ScZr4S8 (R-3m) / ML-r2SCAN (remark: without LO-TO splitting) / highest zone-center phonon: 355 cm⁻¹
CuNi3O4 (#65) / ML-r2SCAN+U (remark: without LO-TO splitting) / highest zone-center phonon: 541 cm⁻¹